PdHf3S6 in R-3; ML-r²SCAN; estimated band gap: 0.1 eV
MgBe2Te3 in P41212, temperature: 300; ML-r2SCAN+rVV10; direction-averaged phonon thermal conductivity of the isotopically pure crystal at 300 K from the Boltzmann transport equation with r2SCAN: 11 W/(m K)
As4 Ge5 Se1 in #71, (0 0 1) face; ML-r2SCAN+rVV10; vacuum work function: 4.7 eV
Au1 Br6 Pu1 in #12; ML-HSE06; estimated band gap: 1.1 eV
B1 K3 Se3 in #15; ML-r²SCAN; static ε_r: 7
Ag2 Ba1 Se2 in #24; ML-HSE06; estimated band gap: 1.6 eV
Ba2Hg6RuTi7O24 in R3; ML-r2SCANh; static ε_r: 69
Cu1 O6 Pd1 Pt2 in #65; ML-r2SCAN+U; E_form: -0.8 eV per atom
CaF2 in Fm-3m, interstitial H; ML-r2SCAN with HSE06 band edges (remark: further charges may be stable); E(+1/0) - E_VBM: 6.1 eV
Co5 Ta1 Ti6 in #194, (10-10) face; ML-r²SCAN; E_surf: 2.3 J/m²
glassy WO2.07N0.62; ML-r2SCAN+rVV10 (remark: a learned potential made the glass); tensile modulus: 66 GPa
SiO2 in P3221, interstitial Cu; an ML model of the study of a defect (r2SCAN, against HSE06's band edges) (remark: further charges may be stable); ΔH_f of the defect at E_F = E_VBM + E_g/2 in its most favorable growth limit: 2.3 eV
N6 Ta3 Ti1 in #14, nitrogen vacancy (V_N) diffusion, path: the easiest; ML-r2SCAN on a learned potential's paths; activation barrier for hopping: 2.0 eV
rhombohedral RbTbSe2 (10-14)/cubic GaAs (111)B heterojunction; ML-r2SCAN+rVV10 with HSE06 band edges (remark: 4f levels left out); band offset VBM(RbTbSe2) − VBM(GaAs): -1.2 eV
amorphous Si47Ta40Al13 oxynitride with 38% N; ML-r²SCAN (remark: a learned potential made the glass); estimated electronic gap counting tail states: 2.5 eV
Al1 Be2 Li1 S4 in #7, (0 1 0) face; ML-r²SCAN; VBM depth below vacuum: 6.6 eV